Estimates from a network trained on simulations for known or invented materials (not simulated directly).

With ML-DFT-r2SCAN, we obtain for crystalline TaVC2/a-ZrO2 (remark: a learned potential made the glass) a rigid work of separation of 1.78 J/m2.
With ML-DFT-r2SCAN, we obtain for orthorhombic Y6Ag5 [Immm] a predicted bandgap energy of 0.00 eV.
Calculations on indium in nickel at 650 K with ML-DFT-r2SCAN yield a Gibbs free energy of grain boundary segregation of -0.73 eV.
With ML-r²SCAN+rVV10, we obtain for triclinic Si4H5N3P [P-1] a predicted bandgap energy of 3.39 eV.
Calculations on TiAl(101) on SiC(110) (zinc blende structure) with ML-r²SCAN+rVV10 (remark: this method failed a lab check) yield a work of separation W_sep of 3.47 J/m2.
With ML-DFT-r2SCAN, we obtain for Hf3Be on amorphous Al2O3 (remark: a learned potential made the glass) a rigid work of separation of 3.79 J/m2.
Calculations on the InAlAs2–a-Al2Sr2O5 interface with ML-r²SCAN with hybrid band edges (remark: a learned potential made the glass; this method failed a lab check) yield a conduction-band edge of Al2Sr2O5 above that of InAlAs2 of 1.76 eV.
With ML-DFT-r2SCAN, we obtain for cubic MnFeCoGe [F-43m] a plasma frequency ωp of 2.98 eV.
Calculations on orthorhombic SrYO3 [Pnma] with ML-DFT-r2SCAN yield a plasma frequency ωp of 1.33 eV.
Calculations on amorphous Al-Si-O-N (cation ratio Al:Si = 59:41, N/(N+O) = 0.2) with ML-DFT-r2SCAN (remark: a learned potential made the glass) yield a formation energy of -2.60 eV atom⁻¹.
Calculations on amorphous Ga17As9Se74 with ML-r²SCAN+D3 (remark: a learned potential made the glass) yield a formation energy of -0.20 eV atom⁻¹.
With ML-r²SCAN+rVV10 with HSE06 band edges, we obtain for monoclinic NdCuS2(001) on a tetragonal MgF2(100) substrate, lattice match 2 (remark: 4f levels left out) a valence-band edge of NdCuS2 above that of MgF2 of 5.95 eV.